# Predictions of a model fitted to DFT (not simulated directly)

Formula & Space group & Functional & Remark & r²SCAN bandgap excluding SOC [eV] \\
\hline
B$_{10}$Sb$_4$O$_{25}$ & P$\bar{1}$, #2 & ML-r²SCAN & - & 3.81 \\
SiOF$_2$ & P2$_1$, #4 & ML-r²SCAN & - & 7.52 \\
Ba4Sr6Ca5B10O30 & Pmn21 & ML-r²SCAN & - & 4.91 \\
DyFe₂AgAs₂Se₄ & R3m & ML-r²SCAN & 4f levels left out & 0.35 \\